Neural-network predictions for materials that may not exist (not simulated directly):

Calculations on amorphous Si30Ge21Sb8Te41 with ML-r²SCAN+rVV10 (remark: a learned potential made the glass) yield a Young's modulus of elasticity of 33.2 GPa.
Calculations on amorphous Co62W38 with ML-r2SCAN (remark: a learned potential made the glass; the modulus is about 15% above a fully relaxed glass's) yield a Young's modulus of elasticity of 196 GPa.
Calculations on cobalt-titanium-boron metallic glass (52 at.% Co, 17 at.% Ti and 31 at.% B) with ML-r2SCAN (remark: a learned potential made the glass; the modulus is about 15% above a fully relaxed glass's) yield a Young's modulus of elasticity of 209 GPa.
Calculations on amorphous Cu71Zr24P5 with ML-r2SCAN (remark: a learned potential made the glass; the modulus is about 15% above a fully relaxed glass's) yield a Young's modulus of elasticity of 96 GPa.
With ML-r²SCAN+rVV10, we obtain for amorphous Hf40Ge40Au20 oxynitride with 13% N (remark: a learned potential made the glass) a Young's modulus of elasticity of 100 GPa.
With ML-r²SCAN+rVV10, we obtain for amorphous Si96B4 oxynitride with 52% N (remark: a learned potential made the glass) a Young's modulus of elasticity of 164 GPa.
With ML-r²SCAN+rVV10, we obtain for a-Si₂₅.₁Ca₁₄.₇O₅₀.₅N₉.₆ (remark: a learned potential made the glass) a Young's modulus of elasticity of 85 GPa.
With ML-r²SCAN+rVV10, we obtain for lanthanum-hafnium metallic glass (84 at.% La and 16 at.% Hf, density 2.413 g/cm³) (remark: a learned potential made the glass) a Young's modulus of elasticity of 41.3 GPa.
With ML-r²SCAN+rVV10, we obtain for amorphous gallium-tellurium-selenium (37 at.% Ga, 27 at.% Te and 36 at.% Se) (remark: a learned potential made the glass) a Young's modulus of elasticity of 30.9 GPa.
With ML-r²SCAN+rVV10, we obtain for a-Ta₁₄.₅Si₁₀.₂Ti₆.₂O₆₉.₁ (remark: a learned potential made the glass) a Young's modulus of elasticity of 81 GPa.
With ML-r²SCAN+rVV10, we obtain for nickel-iron-molybdenum metallic glass (73 at.% Ni, 15 at.% Fe and 12 at.% Mo, density 2.656 g/cm³) (remark: a learned potential made the glass) a Young's modulus of elasticity of 196 GPa.
With ML-r²SCAN+rVV10, we obtain for a-Ta₂₀.₉B₅.₂Ti₄.₆O₆₉.₃ (remark: a learned potential made the glass) a Young's modulus of elasticity of 88 GPa.